Machine-learning estimates, not calculations

Task: estimate the ML-estimated r2SCAN+rVV10 result for the CoO-ended PtCoO₂(011̄1)/Zr(0001) interface (remark: this method has passed no lab check, and failed one on pairs that react).
Answer: work of separation 4.97 J/m²

Task: estimate the ML-estimated r2SCAN+rVV10 result for GeF₂(011) (P2₁2₁2₁) grown on CdTe(110) (F4̄3m).
Answer: work of separation 0.22 J/m²